ML-r2SCAN gives triclinic Li2Te2Rh9S13 (P-1) a figure of merit ρ_0λ of 62 ×10⁻¹⁶ Ω m².
ML-r2SCAN gives hexagonal YNi2 (P6/mmm) a figure of merit ρ_0λ of 18 ×10⁻¹⁶ Ω m².
ML-r2SCAN predicts that orthorhombic MgRh2Si3 (Cmmm) has a figure of merit ρ_0λ of 24 ×10⁻¹⁶ Ω m².
ML-r2SCAN predicts that KRh2As2 (I4/mmm) has a figure of merit ρ_0λ of 26 ×10⁻¹⁶ Ω m².
ML-r2SCAN gives monoclinic Au8Ga2Sb (C2/m) a figure of merit ρ_0λ of 15 ×10⁻¹⁶ Ω m².
ML-r2SCAN gives monoclinic Ca2Pt2Co3 (C2/m) a figure of merit ρ_0λ of 22 ×10⁻¹⁶ Ω m².
ML-r²SCAN+rVV10 gives Ba4Pt (Cmce) a figure of merit ρ_0λ of 53 ×10⁻¹⁶ Ω m².
ML-r2SCAN predicts that monoclinic Te12RuPt10 (C2/m) has a figure of merit ρ_0λ of 33 ×10⁻¹⁶ Ω m².
ML-r2SCAN gives monoclinic LaAgZn11 (C2/m) a figure of merit ρ_0λ of 16 ×10⁻¹⁶ Ω m².
ML-r²SCAN+rVV10 predicts that orthorhombic Ba5EuMgInBi10 (Cmc21) has a figure of merit ρ_0λ of 63 ×10⁻¹⁶ Ω m².
ML-r2SCAN predicts that Ni6IrGe (R-3m) has a figure of merit ρ_0λ of 9 ×10⁻¹⁶ Ω m².
ML-r2SCAN gives cubic LiNi2Sn (Fm-3m) a figure of merit ρ_0λ of 7 ×10⁻¹⁶ Ω m².
ML-r2SCAN gives tetragonal TiY2Al (P4/mmm) a figure of merit ρ_0λ of 27 ×10⁻¹⁶ Ω m².
ML-r2SCAN gives MoSi3 (Pmma) a figure of merit ρ_0λ of 55 ×10⁻¹⁶ Ω m².
ML-r²SCAN+rVV10 gives rhombohedral Sr4AuSb2 (R-3m) a figure of merit ρ_0λ of 38 ×10⁻¹⁶ Ω m².
ML-r2SCAN gives hexagonal LaMgPt (P-62m) a figure of merit ρ_0λ of 17 ×10⁻¹⁶ Ω m².